Machine-learning estimates, not calculations

According to ML-predicted HSE06, the Mo_Ga substitutional defect directly beside the As_N substitutional defect in wurtzite GaN has a binding energy (Fermi level at the valence band's top) of -0.04 eV.
At the surrogate HSE06 level, Sb on the Al sublattice as a nearest neighbour of the Zn_Al substitutional defect in wurtzite AlN shows an equilibrium binding energy at the valence band's top of 0.1 eV.